Rough figures, taken from calculations and perturbed at random

Formula & Symmetry & System & Method & Remark & Result \\
\hline
4H-SiC & P63mc & C on Si's site next to Cl on C's site & approximate HSE06 & C_Si–Cl_C can rearrange into a lower defect & defect-pair binding energy for C_Si(0) + Cl_C(+1) → C_Si–Cl_C(+1) 2.9 eV \\
α-Al2O3 & - & V_O vacancy next to a H_i interstitial & approximate HSE06 & - & neutral-state association energy 2.37 eV \\
monoclinic HfO2 & P21/c & Sc on Hf's site next to W on Hf's site & approximate HSE06 & - & fixed-charge binding energy (q = +1) 0.5 eV \\